# Neural-network predictions

| Formula | Method | Remark | Estimated Tauc bandgap Eg [eV] |
|---|---|---|---|
| amorphous (Ga₂O₃)₀.₃₈(La₂O₃)₀.₃₃(Ta₂O₅)₀.₂₉ | ML-r2SCAN with HSE06's shift | a learned potential made the glass; this method failed a lab check | 5.04 |
| amorphous Pb72Zr28 oxide | ML-r2SCAN with HSE06's shift | a learned potential made the glass; this method failed a lab check | 2.82 |
| amorphous Ge40Ti31Te17Si12 oxide | ML-r2SCAN with HSE06's shift | a learned potential made the glass; this method failed a lab check | 4.25 |
| amorphous Al78Ba22 oxynitride with 73% N | ML-r2SCAN with HSE06's shift | a learned potential made the glass; this method failed a lab check | 3.39 |
| amorphous La40Zr36In24 oxynitride with 30% N | ML-r2SCAN with HSE06's shift | a learned potential made the glass; this method failed a lab check | 3.10 |
| amorphous Si66Ge34 oxynitride with 82% N | ML-r2SCAN with HSE06's shift | a learned potential made the glass; this method failed a lab check | 3.98 |
| melt-quenched amorphous Te0.61S0.24In0.15 | ML-r2SCAN with HSE06's shift | a learned potential made the glass; this method failed a lab check | 0.66 |
| melt-quenched amorphous Ge0.57Pb0.43O1.57 | ML-r2SCAN with HSE06's shift | a learned potential made the glass; this method failed a lab check | 3.84 |
| melt-quenched amorphous hafnium lutetium aluminum oxynitride (Hf0.83Lu0.12Al0.05O1.59N0.217) | ML-r2SCAN with HSE06's shift | a learned potential made the glass; this method failed a lab check | 4.28 |
| melt-quenched amorphous TiHfOx (Ti:Hf = 75:25) | ML-r2SCAN with HSE06's shift | a learned potential made the glass; this method failed a lab check | 4.08 |
| melt-quenched amorphous aluminum silicon oxynitride (Al0.87Si0.13O0.626N0.626) | ML-r2SCAN with HSE06's shift | a learned potential made the glass; this method failed a lab check | 4.43 |
| melt-quenched amorphous Hf0.68Sc0.32O1.84 | ML-r2SCAN with HSE06's shift | a learned potential made the glass; this method failed a lab check | 5.45 |
| melt-quenched amorphous zirconium strontium silicon oxynitride (Zr0.66Sr0.3Si0.04O1.411N0.192) | ML-r2SCAN with HSE06's shift | a learned potential made the glass; this method failed a lab check | 4.05 |
| melt-quenched amorphous Zr0.7Ta0.18Nb0.12O2.15 | ML-r2SCAN with HSE06's shift | a learned potential made the glass; this method failed a lab check | 4.56 |
| melt-quenched amorphous Hf0.81Mg0.13Zn0.06Ox | ML-r2SCAN with HSE06's shift | a learned potential made the glass; this method failed a lab check | 5.45 |
| melt-quenched amorphous As0.44S0.3Ge0.26 | ML-r2SCAN with HSE06's shift | a learned potential made the glass; this method failed a lab check | 1.06 |